Machine-learning estimates, not calculations

polar orthorhombic HfO2, selenium at an oxygen site paired with a Si_Hf substitution | ML-HSE06 | defect-pair binding energy for Se_O(+4) + Si_Hf(+1) + h⁺ → Se_O–Si_Hf(+6) 3.14 eV